Sr2TiPd3 in #8; ML-r²SCAN; single-crystal elastic constant C12: 49 GPa
spinel CdAl2Se4; ML-r²SCAN; single-crystal elastic constant C12: 66 GPa
CoMnS3 in #11; ML-r2SCAN+rVV10; single-crystal elastic constant C12: 38 GPa
Sc6Zn5Tb in #43; ML-r²SCAN; single-crystal elastic constant C12: 44 GPa
Sr2GaCu3NiGe3 in #194; ML-r²SCAN; single-crystal elastic constant C12: 54 GPa
AgC5O2H5I in P-1; ML-r2SCAN+rVV10; single-crystal elastic constant C12: 11 GPa
KRb2Fe3Sn3F18 in P-1; ML-r²SCAN; single-crystal elastic constant C12: 18 GPa
Ti3Zn2 in #123; ML-r²SCAN; single-crystal elastic constant C12: 71 GPa